- Cd₃Se₂Te (Cc): ML-r²SCAN+rVV10 and r²SCAN highest longitudinal piezoelectric charge constant d 4.6 pC/N
- BaAu2F8 (I422): ML-r²SCAN highest longitudinal piezoelectric charge constant d 0.7 pC/N
- Rb₃SbSe₄ (P-43m): ML-r²SCAN+rVV10 and r²SCAN highest longitudinal piezoelectric charge constant d 31.4 pC/N
- CdZnGe2P4 (I-4): ML-r²SCAN highest longitudinal piezoelectric charge constant d 0.4 pC/N